Source of all values: a machine-learned model estimating the named method's output, not calculations or measurements. Some random noise has been added.

The ML-predicted HSE06 number for the pair binding energy (energy cost of separating the pair) for neutral pair from neutral constituents of Sb substituting for O next to Te substituting for O (Sb_{O}–Te_{O}) in ZnO is about 0.8 eV.
Our ML-predicted HSE06 estimate of the binding energy (positive if they attract) (between neutral defects) for Bi on Mo's site next to Cl on S's site in 2H-MoS2 (P63/mmc) is 1.9 eV.
System: the complex formed by the niobium interstitial and a selenium-for-nitrogen substitution in hexagonal BN; functional: ML-predicted HSE06; pair binding energy for neutral defects (positive = bound): about 1.0 eV.
Question: For an interstitial Co atom adjacent to substitutional Se on the O site in m-HfO2, what is the binding energy (positive if they attract) (between neutral defects) in ML-predicted HSE06? Answer: about 0.45 eV.
If ML-predicted HSE06 is used for a Sn-on-Si substitution neighboring Co at an interstitial site (Sn_{Si}–Coᵢ) in tetragonal ZrSiO₄ (zirconium silicate) (#141), the resulting pairing energy (neutral pair from neutral constituents, > 0 is attractive) is about 1.3 eV.
The ML-predicted HSE06 prediction for the association energy for neutral defects (isolated defects minus complex) of a Cd–Pt defect pair (Cd_Ga–Pt_i) in monoclinic Ga2O3 is 3.9 eV.
The E_bind (neutral defects, energy released on pairing) obtained with ML-predicted HSE06 for the nitrogen–silicon complex (N_i–Si_Zr) in monoclinic zirconium dioxide is 1.3 eV.
In the case of the Hf-S pair (Hf_Y–S_i) in cubic Y2O3, the binding energy (positive if they attract) (between neutral defects) from ML-predicted HSE06 is about 3.5 eV.
In this work, the binding energy (positive if they attract) (between neutral defects) for the antimony–tantalum complex (Sb_O–Ta_Zn) in wurtzite zinc monoxide (No. 186) at the ML-predicted HSE06 level is 1.60 eV.
When Al on In's site next to Cr on In's site in bixbyite In2O3 (Ia-3) is treated with ML-predicted HSE06, the association energy (> 0 is attractive) for neutral pair from neutral constituents is 0.83 eV.
The ML-predicted HSE06 result for the E_bind (neutral defects, > 0 is attractive) of Cl on O's site next to interstitial F in rutile GeO2 (P42/mnm) is about 2.7 eV.
Entry for a fluorine-on-oxygen substitution neighboring a barium-on-aluminum substitution in θ-Al$_2$O$_3$ (C2/m): ML-predicted HSE06 binding energy (positive if they attract) (between neutral defects) = 6.0 eV.
In this work, the binding energy for neutral defects (isolated defects minus complex) for Br on Te's site next to Si on Te's site in ZnTe (F-43m) at the ML-predicted HSE06 level is 1.69 eV.
The binding energy for neutral defects (energy cost of separating the pair) for the Na_{Al}-Te_{O} associate in θ-aluminum oxide (C2/m), according to ML-predicted HSE06, is 3.25 eV.
